formula & space group & system & theory & remark & result \\
\hline
LaY$_{3}$S$_{6}$ & P2$_{1}$/m & - & ML-r²SCAN+rVV10 & - & enthalpy of formation -2.5 eV per atom \\
amorphous Hf$_{0.7}$Ga$_{0.3}$O$_{1.85}$ on an InGaAs$_{2}$ substrate & - & - & ML-r²SCAN with hybrid band edges & a learned potential made the glass; this method failed a lab check & electron barrier height 2.5 eV \\
LuGaO3 & Pnma & (121) surface & ML-r²SCAN+rVV10 & - & ionization potential (IP) 6.7 eV \\
AgMg(110) on corundum-type alumina(01$\bar{1}$2) & - & - & ML-r²SCAN+rVV10 & this method failed a lab check & interfacial cleavage energy 1.2 J/m2 \\
Ca4SmAlZn3Ir & Cmm2 & (100) surface & ML-r2SCAN & - & E$_{vac}$ − E$_{F}$ 3.0 eV \\
BrSnO$_{4}$ & P2$_{1}$/c & Br diffusion via vacancies, ion charge: 3, path: the easiest & ML-r²SCAN on a learned potential's paths & - & migration energy barrier 1.6 eV \\
Cd15Ge4Te3Se10O12 & C2 & Cd vacancy & ML-HSE06 & further charges may be stable & E(0/1-) - E$_{VBM}$ 0.6 eV \\
crystalline W$_{3}$AlN$_{4}$–amorphous silica interface & - & - & ML-r2SCAN & a learned potential made the glass & unrelaxed work of separation 1.1 J/m2 \\
La$_{2}$Te$_{3}$ & C2/m & (001) surface & ML-r²SCAN+rVV10 & - & specific surface energy 0.4 J/m2 \\
TmMoO$_{4}$Br & C2/m & - & ML-r²SCAN+U & without LO-TO splitting & highest-frequency Γ mode without LO–TO splitting 972 1/cm \\
Li$_{2}$Zr$_{7}$N$_{10}$ & C2/m & Er incorporated on the Li sublattice & an ML model of the study of a defect (r²SCAN, against HSE06's band edges) & further charges may be stable & defect formation energy for a midgap Fermi level, minimized over the allowed atomic chemical potentials -1.2 eV \\
Sr0.5Pb0.5Sn0.75Ti0.25O3/NaSbO3 on SrTiO3(001) & - & - & an ML model of a dielectric-dependent hybrid with spin–orbit coupling & this method failed a lab check & valence band lineup (first layer measured from the second layer) 1.6 eV \\
SrAu$_{2}$S$_{4}$ & I4$_{1}$/a & - & ML-HSE06+D3 & - & enthalpy of formation -0.7 eV per atom \\
film of rhombohedral MgPSe$_{3}$(0001) on cubic gallium arsenide (111)B & - & - & ML-r²SCAN+rVV10 & this method failed a lab check & work of separation (WoS) 0.3 J/m2 \\
Al$_{8}$F$_{25}$ & P$\bar{4}$2m & - & ML-r2SCAN & - & m$_{h}$* 10 m_e \\
SnBr2 & P212121 & (011) surface, from the bulk band edges & ML-HSE06 & - & ionization potential (IP) 6.6 eV \\
Sr$_{2}$La$_{2}$DyMo$_{3}$O$_{12}$ & P2$_{1}$/c & - & ML-r²SCAN+U and HSE06 & - & ε$_{∞}$ 5.7 \\
Sr9Cu8Pb3F48 & P21/m & - & ML-r2SCAN & - & electron band mass 20 m_e \\
Bi(0001) on Li-ended LiAlO2(101) (γ-LiAlO2 structure) & - & - & ML-r²SCAN+rVV10 & this method failed a lab check & interfacial cleavage energy 0.3 J/m2 \\
Lu$_{5}$Si$_{3}$ on top of zinc sulfide (001) & - & - & ML-r²SCAN with HSE06 band edges & this method failed a lab check & E$_{c}$ − E$_{F}$ at the interface 0.8 eV \\
film of tetragonal NbRu(111) on rhombohedral RbTmO$_{2}$(0001) & - & - & ML-r²SCAN+rVV10 & this method failed a lab check & work of separation (WoS) 0.4 J/m2 \\
Tl dissolved in Ag at 400 K & - & - & ML-r2SCAN & - & ΔG$_{seg}$ (bulk → GB) -0.3 eV \\
amorphous Ga$_{0.76}$Al$_{0.24}$O$_{0.797}$N$_{0.468}$ & - & - & an ML model of a learned potential & - & specific mass 4.1 g cm⁻³ \\
Sc$_{4}$Zr$_{3}$O$_{12}$ & P$\bar{1}$ & - & ML-r2SCAN & - & bulk modulus B$_{0}$ 189 GPa \\